# Output of a DFT surrogate

We ran ML-r²SCAN on Sc3ZrP4 [Cmmm] and found that its formation energy per atom is -1.69 eV per atom. We ran ML-r²SCAN on SmVON2 (010) [P2_12_12_1] and found that its ΔE_NH3* (r2SCAN) is -1.23 eV. We ran ML-r2SCAN with HSE06 band edges on Na_{i} in Zn3GaAlSe6 [R3] (in the growth that favours it most) (remark: further charges may be stable) and found that its defect formation energy at mid-gap is 0.58 eV. We ran ML-HSE06 on HgMg2S3 (010) [Cc] (from the bulk band edges) and found that its ionization potential is 6.95 eV. We ran ML-r2SCAN on a learned potential's paths on Ca interstitial migration in C6H12CaO14P2 [P-1] (ion charge: 1, path: the easiest) and found that its activation energy for migration is 1.38 eV. When Ba7Li13LaSb7As3 [C2/c] is calculated with ML-r2SCAN+rVV10, the shear modulus μ is 26.1 GPa. We ran ML-r²SCAN on Ni on ZnTe(001) and found that its specific interface energy γi is 1.36 J/m^2. When amorphous Ta53La29Y11Si7 oxide is calculated with ML-r2SCAN with HSE06's shift (remark: a learned potential made the glass; this method failed a lab check), the estimated Tauc optical gap is 5.01 eV.